Surrogate-model predictions

1. A-type lanthana, C(O)-Na(i) associate: ML-estimated HSE06 (remark: shallow levels aren't counted) (+5/+3) thermodynamic transition level above the valence band edge 2.81 eV
2. o-hafnia (space group Pca2_1, orthorhombic), B(Hf)-Lu(Hf) associate: ML-predicted HSE06 (remark: shallow levels aren't counted) (+1/0) thermodynamic transition level above the valence band edge 0.72 eV
3. B3 aluminum arsenide, Be(i)-Co(i) associate: ML-estimated HSE06 (remark: shallow levels aren't counted) (+3/+1) thermodynamic transition level above the valence band edge 0.59 eV
4. rutile germania (space group P4_2/mnm, tetragonal), F(O)-S(O) associate: ML-predicted HSE06 (remark: shallow levels aren't counted) (+5/+3) thermodynamic transition level above the valence band edge 0.27 eV
5. ordered Hf0.5Zr0.5O2 (space group Pc, monoclinic), C(i)-Cr(i) associate, ordered alloy: ML-estimated HSE06 (remark: shallow levels aren't counted) (+2/+1) thermodynamic transition level above the valence band edge 2.94 eV
6. α-quartz SiO2 (space group P3221), Fe on Si's site next to Li on Si's site: ML-predicted HSE06 (remark: shallow levels aren't counted) (+1/0) thermodynamic transition level above the valence band edge 1.28 eV
7. HfSiO4 (hafnium silicate) (space group I4_1/amd, tetragonal), Nb(Si)-F(i) associate: estimated HSE06 (remark: shallow levels aren't counted) (+1/0) thermodynamic transition level above the valence band edge 0.94 eV
8. C (space group Fd-3m), Au on C's site next to P on C's site: ML-predicted HSE06 (remark: shallow levels aren't counted) (+1/0) thermodynamic transition level above the valence band edge 0.62 eV
9. wurtzite GaN (space group P63mc), Fe on Ga's site next to La on Ga's site: ML-predicted HSE06 (remark: shallow levels aren't counted) (0/−1) thermodynamic transition level above the valence band edge 2.7 eV
10. 2H-molybdenum disulphide, H(i)-Ni(i) associate: estimated HSE06 (remark: shallow levels aren't counted) (0/−1) thermodynamic transition level above the valence band edge 1.23 eV
11. sapphire (aluminum oxide), Sc(Al)-F(i) associate: ML-HSE06 (remark: shallow levels aren't counted) (+1/0) thermodynamic transition level above the valence band edge 0.75 eV
12. monoclinic gallium(III) oxide, Se(O)-O(i) associate: ML-predicted HSE06 (remark: shallow levels aren't counted) (0/−2) thermodynamic transition level above the valence band edge 3.27 eV
13. w-aluminum nitride, La(Al)-Sb(Al) associate: ML-predicted HSE06 (remark: shallow levels aren't counted) (+2/0) thermodynamic transition level above the valence band edge 3.56 eV
14. monoclinic ZrO2 (space group P21/c), Al on Zr's site next to Fe on Zr's site: ML-estimated HSE06 (remark: shallow levels aren't counted) (+1/0) thermodynamic transition level above the valence band edge 0.9 eV